{"formula": "AlP (110) [F-43m] covered by Ag (100) [Fm-3m]", "xc": "ML-r2SCAN+rVV10", "remark": "this method failed a lab check", "work of separation [J/m²]": 1.18}
{"formula": "AsC2PtTi3V3", "sg": "Pnma", "xc": "ML-r2SCAN", "energy of formation [eV per atom]": -0.85}
{"formula": "amorphous Fe68Si27W5 oxynitride with 25% N", "xc": "ML-r2SCAN+rVV10", "remark": "a learned potential made the glass", "Young's modulus [GPa]": 102}
{"formula": "arsenious sulfide", "sg": "P-1", "case": "T = 300 K", "xc": "ML-r2SCAN+rVV10", "isotopically pure lattice thermal conductivity [W/(m K)]": 1.58}